Estimated by a model fitted to DFT

Task: estimate the ML-HSE06 result for Nb substituting for Hf next to one N atom in place of a host O atom in HfO2 in Pca21.
Answer: pair binding energy at total charge 0 0.73 eV